Estimates for ideal, clean interfaces

Zr<sub>5</sub>Si<sub>3</sub> (0001)/NaLuS<sub>2</sub> (0001) interface / ML-estimated r2SCAN+rVV10 (remark: this method failed a lab check: work of separation) / interface separation energy 1.34 J m⁻²
P63/mmc Zn(0001) on P63/mmc Sc2O2S(0001) / ML-estimated r2SCAN+rVV10 (remark: this method failed a lab check: work of separation) / interface separation energy 0.4 J m⁻²
Fm-3m PtIn2(111) on Pm-3m TmTl(111) / ML-estimated r2SCAN+rVV10 / interface separation energy 2.03 J m⁻²
Pd (001)/BaO-terminated BaSnO<sub>3</sub> (001) interface / ML-estimated r2SCAN+rVV10 (remark: this method failed a lab check: a work of adhesion's change between two substrates) / work of interfacial separation per unit area 1.01 J m⁻²
Al (110)/Te<sub>2</sub>O<sub>5</sub> (100) interface / ML-estimated r2SCAN+rVV10 (remark: this method failed a lab check: work of separation) / interface separation energy 3.31 J m⁻²
Pt<sub>3</sub>Sn (111)/corundum-structured Ga<sub>2</sub>O<sub>3</sub> (11−20) interface / ML-estimated r2SCAN+rVV10 (remark: this method failed a lab check: a work of adhesion's change between two substrates) / work of interfacial separation per unit area 1.32 J m⁻²
β-Co (100)/Ag<sub>2</sub>ZnSiO<sub>4</sub> (010) interface / ML-estimated r2SCAN+rVV10 (remark: this method failed a lab check: work of separation) / interface separation energy 1.75 J m⁻²
CrB (010)/TaN (11-20) [P-6m2] interface / ML-estimated r2SCAN+rVV10 / interface separation energy 5.21 J m⁻²
Cd (0001)/V<sub>2</sub>C (110) interface / ML-estimated r2SCAN+rVV10 (remark: this method has passed no lab check, and failed one on pairs that react) / work of interfacial separation per unit area 2.27 J m⁻²
P42/mnm TaO2(100) on Pm-3m BaMoO3(100) / ML-estimated r2SCAN+rVV10 / interface separation energy 1.5 J m⁻²
MgTe (11-20)/RbSmS<sub>2</sub> (0001) interface / ML-estimated r2SCAN+rVV10 / interface separation energy 0.23 J m⁻²
P41212 SiO2(100) on P4/nmm SrHCl(001) / ML-estimated r2SCAN+rVV10 / interface separation energy 1.04 J m⁻²